Learned estimates of DFT results for known or invented materials (not calculations).

W(110)/Li3PO4(110)
functional: ML-r²SCAN+rVV10
remark: this method failed a lab check
ideal work of separation: 0.6 J m-2

Fe(110) on B-ended VB2(0001) (aluminium diboride structure)
functional: ML-r²SCAN+rVV10
remark: this method failed a lab check
ideal work of separation: 5.1 J m-2